Estimated by a model fitted to DFT

| crystal | functional | work of separation (WoS) [J m⁻²] |
|---|---|---|
| cubic Laves phase YPt<sub>2</sub> (111)/CsCl-type PrCd (100) interface | estimated r²SCAN+rVV10 | 3.23 |